Approximate values from a learned model for known or invented materials:

crystal  method  remark  result
film of monoclinic Y$_{2}$GeO$_{5}$(20-1) on trigonal Hf$_{2}$N$_{2}$S(0001)  ML-r²SCAN+rVV10 with HSE06 band edges  -  valence band step from Hf$_{2}$N$_{2}$S to Y$_{2}$GeO$_{5}$ -2.55 eV
F-43m CdS(110) on Pmmn CrSBr(001)  ML-r²SCAN+rVV10 with HSE06 band edges  -  valence band step from CrSBr to CdS 0.42 eV
film of triclinic HfZrO$_{4}$(110) [baddeleyite (110)] on rhombohedral LiRhO$_{2}$(0001)  ML-r²SCAN+rVV10 with HSE06 band edges  -  valence band step from LiRhO$_{2}$ to HfZrO$_{4}$ -1.18 eV
film of TiO$_{2}$(110) [P4$_{2}$/mnm] on cubic BaSnO$_{3}$(110)  ML-r²SCAN+rVV10 with HSE06 band edges  -  valence band step from BaSnO$_{3}$ to TiO$_{2}$ 0.47 eV
R3m MoS2(0001) on R-3m KNdTe2(0001)  ML-r²SCAN+rVV10 with HSE06 band edges  4f levels left out  valence band step from KNdTe$_{2}$ to MoS$_{2}$ -1.20 eV
film of orthorhombic Rb$_{2}$S$_{3}$(110) on SnSe(100) [Pnma]  ML-r²SCAN+rVV10 with HSE06 band edges  -  valence band step from SnSe to Rb$_{2}$S$_{3}$ -0.31 eV
film of cubic GaAs(100) on hexagonal MoTe$_{2}$(0001)  ML-r²SCAN+rVV10 with HSE06 band edges  -  valence band step from MoTe$_{2}$ to GaAs 0.77 eV
film of hexagonal CdSe(10-10) on hexagonal MoTe$_{2}$(0001)  ML-r²SCAN+rVV10 with HSE06 band edges  -  valence band step from MoTe$_{2}$ to CdSe -0.79 eV